Calculated results with some random noise added

crystal & case & method & remark & energy gain upon C_Si(0) + N_i(+1) → C_Si–N_i(+1) [eV] \\
\hline
4H-SiC & C replacing a Si atom next to an extra, interstitial N atom & approximate HSE06 & C_Si–N_i(+1) can rearrange into a lower defect; the host may rearrange around C_Si–N_i(+1); C_Si–N_i can rearrange into a lower defect; N_i can rearrange into a lower defect & 2.38 \\